These calculated values have been blurred a little, so none is exact.

The conduction offset (film less substrate) for SrS(100) covered by orthorhombic SrZrO3(010), according to approximate r2SCAN+rVV10 with HSE06 band edges, is about -0.40 eV.
The approximate r2SCAN+rVV10 with HSE06 band edges data give the conduction offset (film less substrate) for HgCdO2(100) covered by NiBr2(0001) as 0.6 eV.
Our approximate r2SCAN+rVV10 with HSE06 band edges estimate of the conduction offset (film less substrate) for InOF(100) covered by Sc2Se3(001) is about 1.30 eV.
We consider Cmcm BaPdS2(110) on P63/mmc GaS(0001), for which the approximate r2SCAN+rVV10 with HSE06 band edges conduction offset (film less substrate) is 0.65 eV.
For the conduction offset (film less substrate) for KMgH3(110) covered by CuCrO2(01-12), the approximate r2SCAN+rVV10 with HSE06 band edges value is about 0.87 eV.
Question: For MgI2(0001) covered by YOF(0001), what is the conduction offset (film less substrate) in approximate r2SCAN+rVV10 with HSE06 band edges? Answer: about 1.38 eV.
Modelling tetragonal GeO2(101) covered by rhombohedral LaAlO3(10-11) with approximate r2SCAN+rVV10 with HSE06 band edges, one finds that the conduction offset (film less substrate) is -0.3 eV.
The predicted conduction offset (film less substrate) for hexagonal MoTe2(0001) covered by Nb2O5(001), using approximate r2SCAN+rVV10 with HSE06 band edges, is about -0.3 eV.
Approximate r2SCAN+rVV10 with HSE06 band edges puts the conduction offset (film less substrate) for P-3m1 PtS2(0001) on Cmc21 Ag2GeS3(100) at -0.32 eV.
Property: conduction offset (film less substrate); system: RuSi(100) covered by InSe(0001) [P-6m2]; approximate r2SCAN+rVV10 with HSE06 band edges value: about -0.53 eV.
For MgMoN2(10-10) covered by LaYO3(110), the approximate r2SCAN+rVV10 with HSE06 band edges conduction offset (film less substrate) is about 0.91 eV.
Note that the approximate r2SCAN+rVV10 with HSE06 band edges conduction offset (film less substrate) for Er2O2Se(01-11) covered by Cu2WS4(001) (remark: 4f levels left out) is about -1.8 eV.
We report the approximate r2SCAN+rVV10 with HSE06 band edges conduction offset (film less substrate) for P4mm BaTiO3(110) on Fm-3m CdO(100) as about 1.12 eV.
